IrSbSe [No. 198] was studied in ML-r²SCAN and r²SCAN+rVV10, where its static dielectric constant equals 20.0.
Within ML-r²SCAN+rVV10, SbSc3S6 [No. 11] is found to have a mean lattice thermal conductivity with one isotope of each element at 300 K by the Boltzmann equation in r2SCAN of 1.64 W/(m K).
Within ML-DFT (r2SCAN), In2GaSn3 [R3m] is found to have a phonon-limited resistivity at 300 K of 18.2 μΩ cm.
a Tb4Al9Sn3Ir4(11-20) slab [No. 175] was studied in ML-DFT (r2SCAN), where its surface energy equals 1.37 J/m².
Within ML-r²SCAN+rVV10, Sn3Bi24ThTe12Se12S4 [Cm] is found to have a predicted band gap of 0.00 eV.
The (100) surface of TlCd2O2(GaO3) [Pbam] was studied in ML-DFT (r2SCAN), where its ionization energy equals 6.18 eV.
Within an ML model of the study of adsorption in HSE06+D4 (starting from r²SCAN's structures), a Zr32BCa24N7(103) slab [No. 59] is found to have an adsorption energy of N by HSE06+D4 of -2.96 eV.
Within ML-r²SCAN+rVV10 with HSE06 band edges, the As self-interstitial in BaMg2As2 [No. 164] (remark: further charges may be stable) is found to have a transition level above valence band (0/-1) of 1.14 eV.
the BiOI monolayer/graphite interface was studied in ML-r²SCAN+rVV10, where its unrelaxed work of separation equals 0.26 J/m².
Within ML-hybrid DFT (HSE06), Na2PbUI8 [No. 10] is found to have a predicted band gap of 2.06 eV.
Within ML-r²SCAN+rVV10, Rb2PaCl7 [C2/c] is found to have a hole mass of 5.5 m_e.
Within ML-r²SCAN with HSE06's shift, amorphous Zr59W35Ba6 oxynitride with 50% N (remark: a learned potential made the glass; this method failed a lab check) is found to have a predicted Tauc gap of 2.97 eV.
Pnma Bi2S3(100) on P63/m Si3N4(0001) was studied in ML-r²SCAN+rVV10 with HSE06 band edges, where its valence offset (film less substrate) equals -0.45 eV.
InAlAs2(001) with a LaIr5 overlayer was studied in ML-r²SCAN with HSE06 band edges (remark: this method failed a lab check), where its electron barrier equals 0.37 eV.
Within ML-r²SCAN with HSE06 band edges, an I-on-O substitution in Al2SiO5 [No. 62] (at the allowed chemical potentials that minimize its formation energy) (remark: further charges may be stable) is found to have a formation energy with Fermi level in mid gap of 2.72 eV.
Ca11ZrC24 [No. 12] was studied in ML-DD-r²SCANH with spin-orbit coupling, where its predicted band gap equals 1.45 eV.